Estimates, from a fitted model

# ML-estimated static dielectric constant; ML-estimated high-frequency relative permittivity; ML-estimated shear modulus [GPa]
SmGaSi2O7 = 10, 3.09, 63
BaP4O11 (P6322) = 6.8, 2.55, 26
Sr1.3Ba0.7IrO4 = 17, 6.1, 51
DyAlTe3 (dysprosium aluminum telluride) = 14, 7.7, 16
Bi0.75Nd0.25VO4 (bismuth neodymium vanadium oxide) = 29, 5.1, 35
Ba2MnGe2O7 = 10, 3.00, 32
Mg4TiO5 = 11, 3.55, 120
BaLu2O4 = 18, 3.94, 67
SrSm2MgO5 (strontium samarium magnesium oxide) = 20, 3.92, 74
Na6SrFe2Cl2O14 = 9, 2.83, 25
Sr2MnPb2O7 (strontium manganese lead oxide) (P-421m) = 24, 5.3, 47
TaGeGaO6 = 21, 4.39, 100
Ho4Ti(SeS)4 = 25, 8.8, 33
MgBiClS2 = 27, 6.7, 23
Ba0.88Ca0.12ZrO3 = 53, 4.36, 100
Sr5Si2C2O13 = 9, 2.72, 36
Ga4Co3V6O24 (gallium cobalt vanadium oxide) = 10, 4.29, 50
PrI3O12 = 9, 3.50, 24
trifluorophosphine (PF3) = 5.1, 1.89, 3.7
Na3SbN0.0012B0.0578O4.089 = 9, 2.84, 41
LiY(BrO3)4 = 9, 3.35, 18
Mg3Mn2Tl6O16 (magnesium manganese thallium oxide) = 19, 5.7, 63
Ba2InNb0.96Ta0.04Mo0.02O6.06 = 31, 4.56, 80
barium yttrium oxide (BaY2O4) = 18, 3.91, 63
KC4NO7 = 4.4, 2.48, 10
CaLi2Ti6O14 (calcium lithium titanium oxide) = 40, 4.81, 69